Estimated by a model fitted to DFT

ML-r2SCAN+rVV10 predicts that RbSmO2(10-14) covered by NbAs(103) (remark: this method failed a lab check: work of separation) has a work of separation of 0.95 J/m^2.

ML-r2SCAN+rVV10 predicts that K(110) covered by In(101) has a work of separation of 0.77 J/m^2.

ML-r2SCAN+rVV10 gives YNbO4(010) covered by Cr2O3(01-12) a work of separation of 1.84 J/m^2.

ML-r2SCAN+rVV10 predicts that P63/mmc Os(10-10) on R-3 ZnPdF6(0001) (remark: this method failed a lab check: work of separation) has a work of separation of 2.9 J/m^2.

ML-r2SCAN+rVV10 gives P6/mmm NdGa2(10-11) on Cmcm NiB(110) a work of separation of 3.1 J/m^2.

ML-r2SCAN+rVV10 gives hexagonal ZnS(0001)B covered by Cs2SnCl6(111) a work of separation of 0.28 J/m^2.

ML-r2SCAN+rVV10 predicts that TbMg(110) covered by Ta2GaC(0001) has a work of separation of 3.03 J/m^2.

ML-r2SCAN+rVV10 predicts that Pa-3 PdSb2(111) on Pm-3m LaZn(111) has a work of separation of 2.95 J/m^2.

ML-r2SCAN+rVV10 gives BaAgP(0001) covered by Y2BiO2(101) (remark: this method failed a lab check: work of separation) a work of separation of 0.56 J/m^2.

ML-r2SCAN+rVV10 gives Ti2AlN(0001) covered by Ti3InN(111) a work of separation of 4.99 J/m^2.

ML-r2SCAN+rVV10 predicts that Tm(10-10) covered by NbGa3(101) has a work of separation of 3.13 J/m^2.

ML-r2SCAN+rVV10 predicts that LaGa2(10-12) covered by NbC(100) has a work of separation of 1.69 J/m^2.

ML-r2SCAN+rVV10 gives P63/mmc Ti3Al(10-10) on I4/mcm Ni2B(110) a work of separation of 4.65 J/m^2.

ML-r2SCAN+rVV10 gives Cu6Sn5(001) covered by Fe4N(110) a work of separation of 3.14 J/m^2.

ML-r2SCAN+rVV10 gives NaI(100) covered by HfSi(210) (remark: this method failed a lab check: work of separation) a work of separation of 0.45 J/m^2.

ML-r2SCAN+rVV10 predicts that CuPN2(101) covered by KZnF3(100) has a work of separation of 0.99 J/m^2.

ML-r2SCAN+rVV10 gives the Ba(110)–TaC(001) (rock salt type) interface (remark: this method has passed no lab check, and failed one on pairs that react) a work of separation of 1.35 J/m^2.

ML-r2SCAN+rVV10 predicts that Pm-3m CuAu3(111) on Pnma SrZnO2(001) (remark: this method failed a lab check: work of separation) has a work of separation of 1.3 J/m^2.

ML-r2SCAN+rVV10 predicts that NbB(111) covered by TiW(100) [bcc (100)] has a work of separation of 4.75 J/m^2.

ML-r2SCAN+rVV10 predicts that TaS3(10-1) covered by Hf3Si2(110) has a work of separation of 3.22 J/m^2.

ML-r2SCAN+rVV10 gives the Re(0001)–N-terminated Ta2N(11−21) (ε-Fe2N type) interface (remark: this method has passed no lab check, and failed one on pairs that react) a work of separation of 3.58 J/m^2.

ML-r2SCAN+rVV10 predicts that P4/mmm CoPt(100) on Cmc21 Gd3GaO6(110) (remark: this method failed a lab check: work of separation) has a work of separation of 1.74 J/m^2.

ML-r2SCAN+rVV10 gives Pnma P2O5(100) on P2/c LuTaO4(010) a work of separation of 0.29 J/m^2.

ML-r2SCAN+rVV10 gives Na(110) covered by PdAs2(110) a work of separation of 1.34 J/m^2.